- Y3Au4Sn4(114) (Immm): ML-DFT (r2SCAN) E_vac − EF 4.13 eV
- SiWO4 (Im-3m), neutral Si vacancy, Si-rich conditions: ML-r2SCAN+U E_form 5.43 eV
- LaYGaInO6 (P-1): ML-hybrid DFT (HSE06) (remark: without LO-TO splitting) ω_max(Γ) 666 cm⁻¹
- Li3PoF (Pm-3m): ML-hybrid DFT (HSE06) estimated band gap 2.99 eV
- Sc3Mn8Cr3Si9W13(010) (Cmmm): ML-DFT (r2SCAN) DFT-r2SCAN H2O adsorption energy -0.98 eV
- In0.75Ga0.25As0.8125Sb0.1875/Hg0.1875Zn0.8125Se0.25Te0.75 heterostructure, strained to InP (001): ML-HSE06+SOC (remark: this method failed a lab check) conduction band offset of Hg0.1875Zn0.8125Se0.25Te0.75 with respect to In0.75Ga0.25As0.8125Sb0.1875 0.83 eV
- Pu2TiSe4 (C2/m): ML-hybrid DFT (HSE06) estimated band gap 0.39 eV
- Rb2NaNpSe4 (P21/m): ML-r2SCAN+rVV10 effective mass of holes 3.6 m_0
- SrHfO3/BaTiO3 heterostructure, strained to K0.5Ag0.5TaO3 (001): an ML model of a dielectric-dependent hybrid+SOC (remark: this method failed a lab check) conduction band offset of BaTiO3 with respect to SrHfO3 -2.38 eV
- Mn2AsP2O10 (P-1): ML-r2SCAN+U bulk modulus K 91 GPa
- Ti2Cu2P3 (P63/mmc), neutral P vacancy, P-rich conditions: ML-DFT (r2SCAN) E_form 2.06 eV
- C26H28CoN2O10 (P-1), diffusion of interstitial N, ion charge: 2, path: the easiest: ML-HSE06 on a learned potential's paths E_mig 0.93 eV
- Hg0.625Mg0.375Se/GaSb on GaSb(001): ML-HSE06+SOC (remark: this method failed a lab check) conduction band offset of GaSb with respect to Hg0.625Mg0.375Se 0.85 eV
- amorphous 39.9Y2O3–60.1SiO2 (mol%): ML-r2SCAN+rVV10 (remark: a learned potential made the glass) formation energy per atom -3.51 eV atom⁻¹
- Ti3NbZn5N9 (I-4), Al atom occupying a Zn lattice site: ML-hybrid DFT (HSE06) (remark: further charges may be stable) (-/0) defect level above the top of the valence band 3.23 eV
- CaRuIrNi2 (P4/nmm): ML-DFT (r2SCAN) ΔEf -0.10 eV atom⁻¹
- amorphous 47.9SiO2–38.5SrO–9.4TiO2–4.2Ta2O5 (mol%): ML-DFT (r2SCAN) (remark: a learned potential made the glass) estimated bandgap with tail states 3.53 eV
- InP covered by La0.8Nb0.2O1.7: ML-r2SCAN with hybrid band edges (remark: a learned potential made the glass; this method failed a lab check) conduction band offset of La0.8Nb0.2O1.7 with respect to InP 2.45 eV
- Li5Ga3Sb2O10 (P1): ML-r2SCAN+U, with HSE06's ε∞ static dielectric constant κ 8.9
- amorphous Al37Si36B27 oxide: ML-r2SCAN+rVV10 (remark: a learned potential made the glass) Young's modulus 68 GPa
- Ba4Pd2Au (I-42d): ML-DFT (r2SCAN) ΔEf -0.57 eV atom⁻¹
- Zr2Mn4P2Pt3C3 (C2): ML-DFT (r2SCAN) intrinsic resistivity at 300 K 121 μΩ-cm
- ZrTcO4(110) (P-421m): ML-RPBE E_ads(S) from RPBE -0.18 eV
- Cs2Po (Fm-3m): ML-r2SCAN+rVV10 effective mass of holes 4.1 m_0